Values estimated by a neural network for materials that may not exist.

We ran ML-r²SCAN on the (11-20) surface plane of Pb<sub>8</sub>RhRb<sub>5</sub> [R-3m, no. 166] and found that its estimated surface gap is 0.41 eV.
When the (010) surface plane of CrBi<sub>6</sub>I<sub>10</sub> [P-1, no. 2] is calculated with ML-r²SCAN+rVV10, the estimated surface gap is 1.00 eV.
When the (110) surface of InGaAl2Sb4 [I-4] is calculated with ML-r²SCAN+rVV10, the estimated surface gap is 0.76 eV.
When the (100) surface plane of MnRbAs<sub>2</sub>O<sub>7</sub> [P2<sub>1</sub>/c, no. 14] is calculated with ML-r²SCAN+U, the estimated surface gap is 1.08 eV.
When the (001) surface plane of Lu<sub>2</sub>ZnO<sub>4</sub> [P4/n, no. 85] is calculated with ML-r²SCAN, the estimated surface gap is 2.92 eV.
We ran ML-r²SCAN on the (20-1) surface plane of NbAl<sub>3</sub>O<sub>7</sub> [Cm, no. 8] and found that its estimated surface gap is 3.13 eV.
We ran ML-r²SCAN+rVV10 on the (010) surface of AgCdInSe3 [Cm] and found that its estimated surface gap is 0.20 eV.
We ran ML-r²SCAN on the (010) surface of KInP2O7 [P21/c] and found that its estimated surface gap is 3.78 eV.
When the (101) surface plane of IO<sub>2</sub>Cl [P2<sub>1</sub>2<sub>1</sub>2<sub>1</sub>, no. 19] is calculated with ML-r²SCAN+rVV10, the estimated surface gap is 2.70 eV.
We ran ML-r²SCAN on the (100) surface plane of AuBa<sub>2</sub>F<sub>6</sub> [Cmce, no. 64] and found that its estimated surface gap is 1.40 eV.
When the (101) surface of Ba4As2O [I4/mmm] is calculated with ML-r²SCAN, the estimated surface gap is 0.88 eV.
We ran ML-r²SCAN on the (1-12) surface of C24H26Cr [P-1] and found that its estimated surface gap is 1.24 eV.
We ran ML-r²SCAN on the (10-1) surface of TlBiP2S6 [P21] and found that its estimated surface gap is 2.13 eV.
When the (11-20) surface plane of RhInAg<sub>2</sub>O<sub>4</sub> [P-3m1, no. 164] is calculated with ML-r²SCAN, the estimated surface gap is 0.38 eV.
When the (011) surface plane of C<sub>13</sub>H<sub>9</sub>N<sub>3</sub>O<sub>4</sub>Se [P-1, no. 2] is calculated with ML-r²SCAN+U, the estimated surface gap is 1.84 eV.
We ran ML-r²SCAN+rVV10 on the (100) surface plane of Cd<sub>3</sub>Hg<sub>2</sub>S<sub>5</sub> [I-4m2, no. 119] and found that its estimated surface gap is 0.65 eV.
When the (110) surface plane of SnBeAg<sub>2</sub>Te<sub>4</sub> [I-42m, no. 121] is calculated with ML-r²SCAN, the estimated surface gap is 0.04 eV.
We ran ML-r²SCAN on the (010) surface of Sr3CaGe2 [Ibam] and found that its estimated surface gap is 0.45 eV.
We ran ML-r²SCAN on the (010) surface plane of Ca<sub>2</sub>SrGe<sub>3</sub>O<sub>9</sub> [P-1, no. 2] and found that its estimated surface gap is 3.61 eV.
When the (010) surface plane of BaK<sub>2</sub>F<sub>4</sub> [Pnma, no. 62] is calculated with ML-r²SCAN, the estimated surface gap is 6.22 eV.
We ran ML-r²SCAN on the (0001) surface plane of RaCa<sub>2</sub>H<sub>6</sub> [P-3m1, no. 164] and found that its estimated surface gap is 2.25 eV.
When the (110) surface plane of BeCd<sub>4</sub>Te<sub>5</sub> [I-4, no. 82] is calculated with ML-r²SCAN+rVV10, the estimated surface gap is 1.59 eV.
When the (010) surface plane of CaTlI<sub>3</sub> [Cmcm, no. 63] is calculated with ML-r²SCAN+rVV10, the estimated surface gap is 3.51 eV.
When the (010) surface plane of Sn<sub>2</sub>Cs<sub>2</sub> [Pbam, no. 55] is calculated with ML-r²SCAN+rVV10, the estimated surface gap is 0.97 eV.
When the (01-12) surface of Rb3Tl3Au8S9 [R-3c] is calculated with ML-r²SCAN, the estimated surface gap is 1.84 eV.
We ran ML-r²SCAN on the (111) surface plane of Sr<sub>2</sub>CaO<sub>4</sub> [Pmna, no. 53] and found that its estimated surface gap is 2.24 eV.
We ran ML-r²SCAN+U on the (111) surface of CoCr2O4 [Fd-3m] and found that its estimated surface gap is 0.82 eV.
When the (01-12) surface plane of Mg<sub>5</sub>SrAs<sub>4</sub> [P-3m1, no. 164] is calculated with ML-r²SCAN, the estimated surface gap is 1.39 eV.
We ran ML-r²SCAN on the (110) surface plane of InN [F-43m, no. 216] and found that its estimated surface gap is 0.00 eV.
When the (110) surface plane of AlAgS<sub>2</sub> [I-42d, no. 122] is calculated with ML-r²SCAN, the estimated surface gap is 2.39 eV.
When the (11-20) surface plane of CaRb<sub>4</sub>Br<sub>6</sub> [R-3c, no. 167] is calculated with ML-r²SCAN+rVV10, the estimated surface gap is 4.83 eV.
We ran ML-r²SCAN+rVV10 on the (130) surface plane of SnO [Pmn2<sub>1</sub>, no. 31] and found that its estimated surface gap is 1.69 eV.